Estimated by a model fitted to DFT

With surrogate r²SCAN+rVV10, we obtain for a film of InI(111) [Cmcm] on CdSiAs$_{2}$(110) [I$\bar{4}$2d] a work of separation of 0.51 J m⁻².